Calculated results with some random noise added

At the approximate HSE06 level, the B-vacancy pair (B_Be–V_O) in wurtzite beryllium oxide (remark: B_Be–v_O(-3) can rearrange into a lower defect; B_Be–v_O can rearrange into a lower defect) shows a (-/3-) level's depth below the conduction band minimum of 1.79 eV.

According to approximate HSE06, the Ta-vacancy pair (Ta_Sn–V_O) in rutile tin dioxide has a (3+/+) level's depth below the conduction band minimum of 0.37 eV.

At the approximate HSE06 level, the Sn-N pair (Sn_Hf–Nᵢ) in baddeleyite-type hafnium oxide shows a (2+/+) level's depth below the conduction band minimum of 3.49 eV.

At the approximate HSE06 level, F on O's site next to Y on Zr's site in ZrSiO4 [I41/amd] (remark: the host may rearrange around F_O–Y_Zr(-2)) shows a (0/2-) level's depth below the conduction band minimum of 0.82 eV.

At the approximate HSE06 level, the Si-Ti pair (Si_Hf–Ti_Hf) in hafnon (hafnium silicate) shows a (0/-) level's depth below the conduction band minimum of 3.58 eV.

According to approximate HSE06, the La-vacancy pair (La_Hf–V_O) in monoclinic HZO (HfZrO₄) [#7] (alloy in an ordered configuration) has a (2-/3-) level's depth below the conduction band minimum of -0.01 eV.

At the approximate HSE06 level, the Al-C pair (Al_Ga–C_O) in β-gallium oxide [#12] shows a (0/-) level's depth below the conduction band minimum of 0.52 eV.

According to approximate HSE06, the Ta-vacancy pair (Ta_Mo–V_Mo) in molybdenite (molybdenum disulfide) [#194] has a (0/-) level's depth below the conduction band minimum of 1.45 eV.

According to approximate HSE06, the N-Zn pair (N_O–Zn_In) in cubic indium oxide has a (2+/+) level's depth below the conduction band minimum of 0.73 eV.

At the approximate HSE06 level, Te on the P site (Te_P) in cubic gallium phosphide (remark: the host may rearrange around Te_P(-1); at or just beyond a band edge in HSE06) shows a (+/-) level's depth below the conduction band minimum of 0.13 eV.

According to approximate HSE06, the C-Mg pair (C_B–Mg_B) in h-boron nitride [#194] (remark: C_B–Mg_B(-2) has rearranged away from the named sites) has a (0/2-) level's depth below the conduction band minimum of 0.9 eV.